Estimated by a model fitted to DFT

| compound | space group | system | theory | remark | result |
|---|---|---|---|---|---|
| 4H-SiC | P63mc | Ag on C's site next to S on C's site | surrogate HSE06 | shallow levels aren't counted | (2+/+) double donor level above the valence band 0.69 eV |
| monoclinic HfO2 | P21/c | pair made of Nb on the Hf site and a native Hf interstitial | ML-HSE06 | shallow levels aren't counted | (2+/+) double donor level above the valence band 4.11 eV |
| α-Al2O3 | R-3c | pair made of Cu on the Al site and a H interstitial defect | ML-estimated HSE06 | - | pair binding energy (neutral defects, > 0 is attractive) 5.77 eV |
| m-ZrO2 | - | pair made of As on the O site and Ca on the Zr site | surrogate HSE06 | - | pair binding energy ((As_{O}-Ca_{Zr})^••••• formed from As_{O}^••••• + Ca_{Zr}^×, > 0 is attractive) 2.72 eV |